{"compound": "TlZnCO3", "space_group": "P-1", "method": "ML-r²SCAN", "shear modulus G [GPa]": 11.2}
{"compound": "BaV2MoO8", "space_group": "R-3m", "method": "ML-r2SCAN+U and HSE06", "electronic contribution to the dielectric constant": 4.32}
{"compound": "Se0.57Ag0.36As0.07 glass", "method": "ML-r2SCAN+rVV10", "remark": "a learned potential made the glass", "formation energy per atom [eV atom⁻¹]": -0.01}
{"compound": "Cs7Ca3Os2Ta2O12F9", "space_group": "P4/nmm", "method": "ML-r²SCAN", "predicted bandgap energy [eV]": 0.62}
{"compound": "Cu(111) on top of rock salt-type KBr(001)", "method": "ML-r2SCAN+rVV10 with HSE06 band edges", "electron Schottky barrier [eV]": 2.43}
{"compound": "amorphous Hf60Al25Ba10Zr5 oxynitride with 25% N", "method": "ML-r2SCAN+rVV10", "remark": "a learned potential made the glass", "formation energy per atom [eV atom⁻¹]": -3.03}
{"compound": "RbLi2P", "space_group": "Pmmn", "method": "ML-r²SCAN", "low-frequency dielectric constant": 10.2}
{"compound": "amorphous Fe79Zr16C5", "method": "ML-r²SCAN", "remark": "a learned potential made the glass", "formation energy per atom [eV atom⁻¹]": 0.08}
{"compound": "CoTi2", "space_group": "P21/m", "method": "ML-r²SCAN", "unscreened plasma frequency [eV]": 2.34}
{"compound": "KAgYF6", "space_group": "C2", "method": "ML-r²SCAN", "electron effective mass [mₑ]": 19.2}
{"compound": "Sr4SnN4", "space_group": "P-1", "system": "(011) surface", "method": "ML-r²SCAN", "surface energy γ [J m-2]": 0.85}
{"compound": "amorphous Zr60La40 oxynitride with 40% N", "method": "ML-r2SCAN+rVV10", "remark": "a learned potential made the glass", "formation energy per atom [eV atom⁻¹]": -2.84}
{"compound": "P42/mnm CoGa3(100) contact on P63mc BeO(10-10)", "method": "ML-r2SCAN+rVV10 with HSE06 band edges", "remark": "this method failed a lab check", "electron Schottky barrier [eV]": 4.89}
{"compound": "ScCuP2O2", "space_group": "I4/m", "system": "neutral vacant Cu site (Va(Cu)), in the copper-rich limit", "method": "ML-r²SCAN", "E_form [eV]": 0.55}
{"compound": "Cs3S5", "space_group": "P3121", "method": "ML-r²SCAN", "predicted bandgap energy [eV]": 1.60}
{"compound": "a-Si-Y-La-O (cation ratio Si:Y:La = 77:17:6)", "method": "ML-r²SCAN", "remark": "a learned potential made the glass", "predicted E_g including tail states [eV]": 4.66}
{"compound": "Ag8Rh", "space_group": "I4/mmm", "method": "ML-r²SCAN", "shear modulus G [GPa]": 33.8}
{"compound": "amorphous Ni57Si21W22", "method": "ML-r²SCAN", "remark": "a learned potential made the glass", "formation energy per atom [eV atom⁻¹]": -0.13}
{"compound": "Sc3Ti gate electrode on a-ZrO2", "method": "ML-r²SCAN", "remark": "a learned potential made the glass; this method failed a lab check", "EWF [eV]": 3.60}
{"compound": "monolayer PtS2 on Ti(11-20)", "method": "ML-r2SCAN+rVV10 with HSE06 band edges", "remark": "this method failed a lab check", "electron Schottky barrier [eV]": 2.01}
{"compound": "Cs2KRbH4S4", "space_group": "P-1", "system": "(010) surface", "method": "ML-r²SCAN", "VBM depth below vacuum [eV]": 4.33}
{"compound": "nitrosyl fluoride", "space_group": "P212121", "system": "S at the F position (S(F))", "method": "ML-r2SCAN with HSE06 band edges", "remark": "further charges may be stable", "(+/0) donor level above the valence band [eV]": 1.86}
{"compound": "MgCdCu4Ge2Te2S6", "space_group": "P-1", "method": "ML-r2SCAN+rVV10", "bulk modulus [GPa]": 64}
{"compound": "Ba4LiAl4NiO12", "space_group": "Ibca", "method": "ML-r2SCAN+U", "bulk modulus [GPa]": 102}